{"formula": "amorphous Si21Se79", "xc": "an ML model of a learned potential", "dens. [g/cm³]": 3.43}
{"formula": "hexagonal SnLa4PbS8", "sg": "P63/mcm, No. 193", "xc": "ML-r²SCAN+rVV10", "static k value": 33.2}
{"formula": "tetragonal Al3In2Sb5", "sg": "I-4m2, No. 119", "xc": "ML-r²SCAN+rVV10", "incompressibility [GPa]": 52}
{"formula": "Au3Cu/Si(111) contact, with Li segregation", "xc": "ML-DFT-r2SCAN", "interfacial energy [J m⁻²]": 0.17}
{"formula": "tetragonal KAlF4(001) with a fcc Pd(111) overlayer", "xc": "ML-r²SCAN+rVV10 with HSE06 band edges", "remark": "this method failed a lab check", "n-type Schottky barrier [eV]": 5.58}
{"formula": "tetragonal Mn4Ir4Pt4GeTi3", "sg": "P4mm, No. 99", "case": "neutral Ir vacancy, Ir-rich growth conditions", "xc": "ML-DFT-r2SCAN", "ΔE_f [eV]": 1.21}
{"formula": "CuZn(110) on top of TaSi2(11−21) (C40 type)", "xc": "ML-r²SCAN+rVV10", "remark": "this method failed a lab check", "work of separation W_sep [J m⁻²]": 2.91}
{"formula": "K4Sn5Ge5Pd2S24", "sg": "P4/nbm", "xc": "ML-DFT-r2SCAN", "rigidity modulus [GPa]": 9.1}
{"formula": "In0.375Ga0.625As/In0.4375Ga0.5625As on GaSb(001)", "xc": "ML-HSE06+SOC", "remark": "this method failed a lab check", "band offset VBM(In0.375Ga0.625As) − VBM(In0.4375Ga0.5625As) [eV]": 0.03}
{"formula": "Al(111) on top of BaO-terminated BaSnO3(001) (cubic perovskite type)", "xc": "ML-r²SCAN+rVV10 with HSE06 band edges", "n-type Schottky barrier [eV]": -0.69}
{"formula": "orthorhombic YLa3Ge2C", "sg": "Immm, No. 71", "xc": "ML-DFT-r2SCAN", "ħω_p [eV]": 0.98}
{"formula": "cubic NaSrGeNbO6", "sg": "F-43m, No. 216", "case": "(110)-oriented surface", "xc": "ML-DFT-r2SCAN", "ionization potential [eV]": 6.78}
{"formula": "rutile CoF2(101) with a rhombohedral NiS(10-11) overlayer", "xc": "ML-r²SCAN+rVV10 with HSE06 band edges", "remark": "this method failed a lab check", "n-type Schottky barrier [eV]": 2.80}
{"formula": "Fe0.79Ti0.05P0.16 amorphous alloy", "xc": "ML-DFT-r2SCAN", "remark": "a learned potential made the glass", "dens. [g/cm³]": 7.06}
{"formula": "C2/c Li3TaO4(001) on Pnma LaYO3(100)", "xc": "ML-r²SCAN+rVV10", "remark": "this method failed a lab check", "work of separation W_sep [J m⁻²]": 1.43}
{"formula": "tetragonal InMg2PN4", "sg": "I-42m, No. 121", "xc": "ML-r²SCAN+rVV10", "electron effective mass [mₑ]": 0.30}
{"formula": "monoclinic ZnBaS2", "sg": "C2/c, No. 15", "xc": "ML-DFT-r2SCAN", "ΔE_f [eV atom⁻¹]": -1.68}
{"formula": "CeTaO4", "sg": "C2/c", "case": "(010) surface, from the bulk band edges", "xc": "ML-r²SCAN+U", "ionization potential [eV]": 4.43}
{"formula": "Cu", "sg": "Fm-3m", "case": "dilute Zn solute", "xc": "ML-DFT-r2SCAN", "heat of solution with respect to the pure elemental solute [eV]": -0.26}
{"formula": "tetragonal Hg3Re2Sc3", "sg": "I4/mmm, No. 139", "case": "(103)-oriented surface", "xc": "ML-DFT-r2SCAN", "surface energy per unit area [J m⁻²]": 1.43}
{"formula": "Al0.25Ga0.75As0.375P0.625/ZnS0.6875Te0.3125 heterostructure on a (001) GaAs0.3125P0.6875 substrate", "xc": "ML-HSE06+SOC", "remark": "this method failed a lab check", "band offset CBM(ZnS0.6875Te0.3125) − CBM(Al0.25Ga0.75As0.375P0.625) [eV]": -0.07}
{"formula": "monoclinic GaSb3O6", "sg": "P21/c, No. 14", "xc": "ML-DFT-HSE06", "ε_∞": 4.76}
{"formula": "V2C/AlGaAs2(110) contact", "xc": "ML-DFT-r2SCAN", "interfacial energy [J m⁻²]": 1.60}
{"formula": "W(K) alloy at 800 K", "xc": "ML-DFT-r2SCAN", "free energy change per solute atom on segregation from the bulk to grain boundaries [eV]": -2.69}